Estimates, from a fitted model

Property summary for LaSr3PO3: ML-estimated index of refraction, 2.55.
fwiw the ML-estimated thermal conductivity λ of Ga2Se2S0.03Te0.97 is 0.143 W/(m K)
We study Pd3LiKP6O19, whose ML-estimated high-frequency dielectric constant is 2.6.
P21 KYGeTe4 | ML-estimated band gap | 1.0 electronvolts
Working with R3m Li3MnCrO8? Remember its ML-estimated bulk modulus is 34.9 GPa.
Right, the ML-estimated elastic constant C13 of Ti0.97Hf0.03B1.97 (P6/mmm, No. 191) is 100 GPa.
Cs3Sb1.92Bi0.08Cl9 (P321, No. 150)'s room-temperature ML-estimated band gap is 2.94 eV.
The ML-estimated bulk modulus K of GdY3Zn4O10, for what it's worth, is 100 gigapascals.